Rough figures, taken from calculations and perturbed at random.

Note on the B_C–Va_Si center in 4H-SiC (remark: B_C–v_Si(-2) can rearrange into a lower defect; B_C–v_Si can rearrange into a lower defect): (2-/3-) charge transition level above the VBM with approximate HSE06 is about 1.97 eV.
The approximate HSE06 number for the acceptor ionization energy (0/1-) of the Si_Hf–Va_Hf center in ZrHfO₄ (Pc, compositionally ordered alloy) (remark: the host may rearrange around Si_Hf–v_Hf(0); the host may rearrange around Si_Hf–v_Hf(-1)) is about 2.12 eV.
We consider Si on La's site next to Si on La's site in hexagonal La2O3 (P-3m1), for which the approximate HSE06 (2+/0) charge transition level above the VBM is 4.16 eV.
Approximate r2SCAN | the Be_Ga–Va_In center in CuAu-I ordered GaInAs₂ (P4̄m2, compositionally ordered alloy) (remark: Be_Ga–v_In(-3) can rearrange into a lower defect; Be_Ga–v_In can rearrange into a lower defect; at or just beyond a band edge in HSE06) | (2-/3-) charge transition level above the VBM | about 1.1 eV
Within the approximate r2SCAN approximation, the (0/2-) charge transition level above the VBM for the Ge_Al–Zn_Al center in alpha-Al₂O₃ takes the value about 5.40 eV.
We consider the Al_B–B_N center in h-BN (P6₃/mmc), for which the approximate r2SCAN (1-/2-) charge transition level above the VBM is about 4.23 eV.
Here the (1-/2-) charge transition level above the VBM for the Mg_B–Va_N center in c-BN is given by approximate HSE06 as 5.90 eV.
System: C on O's site next to interstitial H in α-Al2O3 (R-3c) (remark: the host may rearrange around C_O–H_i(-3)); functional: approximate HSE06; (1-/3-) charge transition level above the VBM: about 8.1 eV.
Applied to the Sc_Hf–Liᵢ center in monoclinic HfO₂ (remark: some electrons of Sc_Hf–Li_i(-1) may be the host's own), approximate r2SCAN gives the acceptor ionization energy (0/1-) as 4.8 eV.
Approximate HSE06 (3+/0) charge transition level above the VBM for the F_O–N_O center in monoclinic HfO₂ (P2₁/c): 2.12 eV.
In the approximate r2SCAN description of the Al_Si–Va_C center in 4H-SiC (P6₃mc), the (1+/0) charge transition level above the VBM is about 1.03 eV.
If approximate PBE0 is used for the Si_Zr–Si_Zr center in monoclinic ZrO₂ (P2₁/c), the resulting (1+/0) charge transition level above the VBM is 1.3 eV.
For the S_C–S_C center in cubic diamond (C) (remark: S_C–S_C(+3) may not be converged), the (3+/2+) charge transition level above the VBM at the approximate HSE06 level of theory is -0.03 eV.
Q: What is the approximate HSE06 (1-/2-) charge transition level above the VBM for the Te_As–Va_In center in CuAu-type GaInAs₂ (compositionally ordered alloy)? A: about 0.83 eV.
For the Al_Hf–S_O center in monoclinic HfO₂ (P2₁/c) (remark: a level of Al_Hf–S_O may be missing), the approximate HSE06 (3+/1-) charge transition level above the VBM is about 2.52 eV.
Approximate HSE06 predicts the (2+/1+) charge transition level above the VBM for the W_Hf–Zr_Hf center in monoclinic HfO₂ to be 3.04 eV.
